Estimates, from a fitted model

For each compound: ML-estimated band gap E_g [eV]; ML-estimated formation enthalpy [eV/atom]; ML-estimated total thermal conductivity [W/(m K)]; ML-estimated tensile modulus [GPa]
Hg3As0.4P0.6Se4Br = 2.12 -0.28 0.339 31.9
AgSbSe2S7 = 1.86 -0.08 0.84 26.4
MoMg3P4 (#31) = 1.41 -0.58 6.6 70
P212121 K2ZnSe8Sn3 = 1.99 -0.74 0.70 26.9
CdZn3Sr2SbP3 = 0.98 -0.70 2.11 82
CuIn0.3Ga0.7Se2 = 1.40 -0.55 3.32 71
KGa0.5Au0.5Cr2O8 = 1.78 -1.67 2.05 40.9
KBi0.85In0.15Se2 (#166) = 1.06 -0.81 0.54 44.8
CsSr4Tb9S18 = 2.59 -2.37 1.35 80
ReSe1.7S0.3Cl12 = 2.12 -0.56 0.95 14.6
MgC12I2N4 = 3.47 0.23 4.39 25.6
EuVO3.6Te0.4 = 1.57 -2.84 2.42 118
La3Ge2Cl5O6 = 5.36 -2.84 2.32 87
Sb0.69Bi0.31SI = 1.70 -0.35 0.71 29.1
PbOsO4 = 0.68 -1.15 2.23 99
P21/c Rb2TeCrO6 = 2.03 -1.83 2.50 99